| Crystal | Functional | Remark | Electron barrier height [eV] |
|---|---|---|---|
| Pt5Ga3 on CdS(10-10) | ML-r2SCAN with HSE06 band edges | this method failed a lab check | 0.4 |
| InAs(001) contacted by YPt3 | ML-r2SCAN with HSE06 band edges | this method failed a lab check | -0.4 |
| InAlP2(001) contacted by ZrH | ML-r2SCAN with HSE06 band edges | this method failed a lab check | 0.9 |
| Re on GaN(10-10) | ML-r2SCAN with HSE06 band edges | this method failed a lab check | 1.0 |
| Nb3Rh on AlN(0001) | ML-r2SCAN with HSE06 band edges | this method failed a lab check | 2.7 |
| c-BN(001) contacted by Nb3Ir | ML-r2SCAN with HSE06 band edges | this method failed a lab check | 3.5 |
| CdSe(0001) contacted by LaOs2 | ML-r2SCAN with HSE06 band edges | this method failed a lab check | -0.7 |
| diamond(001) contacted by Nb2AlC | ML-r2SCAN with HSE06 band edges | this method failed a lab check | 3.9 |
| AlN(000-1) contacted by ScNiSi | ML-r2SCAN with HSE06 band edges | this method failed a lab check | 2.1 |
| ScGa2 on GaAs(001) | ML-r2SCAN with HSE06 band edges | this method failed a lab check | 0.4 |
| c-BN(001) contacted by LaGa2 | ML-r2SCAN with HSE06 band edges | this method failed a lab check | 3.3 |
| InAlAs2(110) contacted by La5Si3 | ML-r2SCAN with HSE06 band edges | this method failed a lab check | 0.4 |